Zr3In4Ga2Ni2Ge [I-4m2, tetragonal] / ML-r²SCAN / interband ε2 (5 eV) 11.3
Ta4GaGe (tantalum gallium germanide) [P4/mcc, tetragonal] / ML-r²SCAN / interband ε2 (5 eV) 11.0
Ni3AsS [Pmc21, orthorhombic] / ML-r²SCAN / interband ε2 (5 eV) 6.42
CaPd4Te2 (calcium palladium telluride) [P42/mnm, tetragonal] / ML-r²SCAN / interband ε2 (5 eV) 5.60
Hf3Pt2 intermetallic [P-3m1, trigonal] / ML-r²SCAN / interband ε2 (5 eV) 11.8
YNi2Al [P6222] / ML-r²SCAN / interband ε2 (5 eV) 6.19
CaAgGa intermetallic [P-62m, hexagonal] / ML-r²SCAN / interband ε2 (5 eV) 4.34
EuZr2Ga4Mo14Pd [Cm] / ML-r²SCAN / interband ε2 (5 eV) 11.8
Mg4Zr8In3Ge3O6 [P-6m2] / ML-r²SCAN / interband ε2 (5 eV) 7.53
Ca4Ga9CoSn3Ir3 [F-43m, cubic] / ML-r²SCAN / interband ε2 (5 eV) 8.7
YCr2Ir2 [R3] / ML-r²SCAN / interband ε2 (5 eV) 9.9
Sc6CoIr5 [Cmmm] / ML-r²SCAN / interband ε2 (5 eV) 17.0
YRhGe (yttrium rhodium germanide) [P63/mmc, hexagonal] / ML-r²SCAN / interband ε2 (5 eV) 7.44
SmV2O (samarium vanadium oxide) [Pnma, orthorhombic] / ML-r²SCAN / interband ε2 (5 eV) 6.63
Mg3IrGa3Ge2 (magnesium iridium gallium germanide) [P-62m, hexagonal] / ML-r²SCAN / interband ε2 (5 eV) 8.5
HfGd2SrRh2Al3 [Amm2] / ML-r²SCAN / interband ε2 (5 eV) 6.73
Nb3Zn2Ga3Ru24 intermetallic [P4/mmm, tetragonal] / ML-r²SCAN / interband ε2 (5 eV) 9.0
Mo2Mg3Ir3 intermetallic [P-6m2, hexagonal] / ML-r²SCAN / interband ε2 (5 eV) 9.8
Sc5Pd4Ag intermetallic [P4/mmm, tetragonal] / ML-r²SCAN / interband ε2 (5 eV) 12.2
Sc4Au [I4/mmm] / ML-r²SCAN / interband ε2 (5 eV) 5.44
ZrGe2Pd2Pt9 [P4/mbm, tetragonal] / ML-r²SCAN / interband ε2 (5 eV) 7.74
PdMn2Ag intermetallic [Cmmm, orthorhombic] / ML-r²SCAN / interband ε2 (5 eV) 5.86
OYNi4 [F-43m, cubic] / ML-r²SCAN / interband ε2 (5 eV) 6.33
EuBi5 [Cmmm] / ML-r2SCAN+rVV10 / interband ε2 (5 eV) 4.73
La3RhIn5 [P-62m] / ML-r²SCAN / interband ε2 (5 eV) 7.74
Pd4AuIn intermetallic [C2/m, monoclinic] / ML-r²SCAN / interband ε2 (5 eV) 5.43
ScTa3NbSe8 (scandium tantalum niobium selenide) [P63/mmc, hexagonal] / ML-r²SCAN / interband ε2 (5 eV) 10.3
MgAu8In3 intermetallic [R3m, rhombohedral] / ML-r²SCAN / interband ε2 (5 eV) 4.23
Sm2Ta3Ir intermetallic [P63/mmc, hexagonal] / ML-r²SCAN / interband ε2 (5 eV) 10.1
NbZrZn4 intermetallic [Pmmm, orthorhombic] / ML-r²SCAN / interband ε2 (5 eV) 11.5
NbV3Al2N2 (niobium vanadium aluminum nitride) [P3m1, trigonal] / ML-r²SCAN / interband ε2 (5 eV) 11.3
Sr4SbAs2 [I-42d, tetragonal] / ML-r2SCAN+rVV10 / interband ε2 (5 eV) 8.9